| Formula | Symmetry | Method | Mean linear thermal expansion at 300 K [ppm/K] |
|---|---|---|---|
| CrFeP | Pnma | ML-DFT (r2SCAN) | 8.7 |
| Hf2Se3Te | P-6m2 | ML-r2SCAN+rVV10 | 11.9 |